ML estimates (not first-principles results)

ML-r2SCAN+rVV10 gives La3YSb4Te4 in No. 6 a ħω_p of 2.78 eV.